Predictions of a model fitted to DFT for known or invented materials

ML-r2SCAN+rVV10 predicts that 1L Bi2Se3 in contact with ZrSiS has a work of separation without relaxation of 0.30 J m-2.
ML-r2SCAN+rVV10 with HSE06 band edges gives Y at the Cu position in P-copper(I) tetrathiomolybdate (at the chemical potential limit most favorable to the defect) (remark: further charges may be stable) an E_form (EF at midgap) of 3.19 eV.
ML-r2SCAN+rVV10 predicts that Re (0001) on top of B-type pentoxide-type Nb2O5 (111) (remark: this method failed a lab check) has a work of separation of 1.54 J m-2.
ML-r2SCAN predicts that NaZnAlN2 (space group P21/c) has an E_form of -0.70 eV per atom.
an ML model of a dielectric-dependent hybrid+SOC gives LaGa0.75In0.25O3/Ba0.5Ca0.5Zr0.25Hf0.75O3 on K0.5Na0.5NbO3(001) (remark: this method failed a lab check) a ΔEc (Ba0.5Ca0.5Zr0.25Hf0.75O3 relative to LaGa0.75In0.25O3) of -0.09 eV.
ML-r2SCAN gives Nb5 Si6 (space group Cmmm, No. 65) a shear modulus μ of 105 GPa.
ML-r2SCAN predicts that amorphous Sb44Zr43Se13 (remark: a learned potential made the glass) has an εs of 21.3.
an ML model of a dielectric-dependent hybrid+SOC gives YGaO3/NaTaO3 on Na0.5Ag0.5SbO3(001) (remark: this method failed a lab check) a ΔEc (NaTaO3 relative to YGaO3) of -1.77 eV.
ML-r2SCAN gives crystalline TaC on top of amorphous HfSiO4, with 4.5 O/nm² at the interface (remark: a learned potential made the glass; this method failed a lab check) an effective work function (EWF) of 5.79 eV.
ML-r2SCAN predicts that a neutral Cu monovacancy in Cu2 Mn1 Rh5 (space group I4/mmm, No. 139) (Cu-rich regime) has an E_f of 1.51 eV.
an ML model of a dielectric-dependent hybrid+SOC gives KTaO3/Ba0.5Pb0.5HfO3 on PbHfO3(001) (remark: this method failed a lab check) a ΔEv (KTaO3 relative to Ba0.5Pb0.5HfO3) of -0.43 eV.
ML-r2SCAN+U gives Cl1 O5 V3 (space group Pc, No. 7) an electron effective mass of 4.2 m_0.